Estimates, from a fitted model

# ML-estimated elastic constant c12 [GPa]; ML-estimated ΔH_f [eV/atom]; ML-estimated atomic volume [Å³]; ML-estimated incompressibility [GPa]
rhombohedral KSr3NbO6 (R-3c) = 55, -3.00, 15.7, 82
Ca2.99Mg0.01Ce1.98Al0.02Si3O12 = 64, -3.55, 13.0, 123
Al0.64Bi0.16Co6.32W0.88 = 162, -0.06, 11.8, 206
Mn4S = 64, -0.33, 13.4, 100
Zn0.4Hg0.6Se2 = 34.7, -0.30, 24, 48.8
NaCdF3 (Pm-3m) = 37.4, -2.60, 14.2, 58
LaNdPt10 (P6/mmm) = 143, -0.59, 18.1, 182
Zr2InGa2 = 74, -0.61, 19.3, 104
Cu0.0222Zn0.7178Fe0.18Mg0.08Al1.99O4 = 172, -3.06, 9.6, 210
F0.2La3.8 = 21.7, -0.24, 36, 29.2
TiNbInO6 = 150, -2.74, 11.5, 184
Rb2PtBr6 = 10.4, -1.19, 32, 13.9
Nb3Sb7 = 57, -0.32, 23, 106
Be2SiSe0.1O3.9 = 145, -3.10, 9.4, 194
BrS1.36Se0.6 = 4.81, -0.11, 29, 11.0
ZrAlRh = 110, -0.89, 17.0, 146